Surrogate-model predictions

We ran ML-estimated r2SCAN+rVV10 on Pm-3m Ti3AlC(110)/P63/mmc LaSeF(10-10) (remark: this method failed a lab check: work of separation) and found that its work of separation is 1.54 J/m². When P-4m2 AlInP2(112) [zincblende (110)]/I4/m Ba2CaWO6(112) is calculated with ML-estimated r2SCAN+rVV10, the work of separation is 1.3 J/m². When V(110) on PdCoO2(01−12) is calculated with ML-estimated r2SCAN+rVV10 (remark: this method has passed no lab check, and failed one on pairs that react), the work of separation is 4.25 J/m². We ran ML-estimated r2SCAN+rVV10 on Im-3m W(110)/I4/mcm CuAl2(211) and found that its work of separation is 4.03 J/m². We ran ML-estimated r2SCAN+rVV10 on P-6m2 TaN(10-11)/Cmc21 Ag5SbS4(010) (remark: this method failed a lab check: work of separation) and found that its work of separation is 3 J/m². When Pm-3m ScAl3(100)/I41/amd ThCl4(001) is calculated with ML-estimated r2SCAN+rVV10 (remark: this method failed a lab check: work of separation), the work of separation is 0.63 J/m². When P63/mmc Ti2InN(0001)/Pnma BaH2(001) is calculated with ML-estimated r2SCAN+rVV10 (remark: this method failed a lab check: work of separation), the work of separation is 1.53 J/m². We ran ML-estimated r2SCAN+rVV10 on Fm-3m Ag(110) on Cmcm Nb2B3(010) and found that its work of separation is 2.57 J/m². When P4/mmm FePt(001) on I4/mcm Mo5Si3(100) is calculated with ML-estimated r2SCAN+rVV10, the work of separation is 5.12 J/m². We ran ML-estimated r2SCAN+rVV10 on Pnma PdSi(011)/Pnma PdGe(011) and found that its work of separation is 2.59 J/m². When La(111) on LaAlO3(10−10) is calculated with ML-estimated r2SCAN+rVV10 (remark: this method failed a lab check: a work of adhesion's change between two substrates), the work of separation is 1.57 J/m². We ran ML-estimated r2SCAN+rVV10 on Sb(0001) on rutile-structured SiO2(110) (remark: this method failed a lab check: a work of adhesion's change between two substrates) and found that its work of separation is 0.34 J/m².